ML-DFT (r2SCAN) gives DyAsS [Pnma] a density ρ of 7.30 g cm⁻³.

ML-DFT (r2SCAN) predicts that Ba4Au6O19 [I23] has a density ρ of 7.62 g cm⁻³.